crystal & space group & functional & result \\
\hline
Pt$_2$AgNi$_2$Br$_4$ & P$\bar{3}$1m, No. 162 & ML-r2SCAN+U & magnetic moment 0.001 μ_B/atom \\
SnZn$_8$Te$_6$ & Pmn2$_1$, No. 31 & ML-HSE06 hybrid DFT & predicted E$_g$^dir (with SOC) 1.42 eV \\